# Surrogate-model predictions for real and hypothetical materials

| compound | symmetry | theory | interband ε2 (3 eV) |
|---|---|---|---|
| CuGa3Li2Pd4 | P-4m2 | ML-r2SCAN | 6.9 |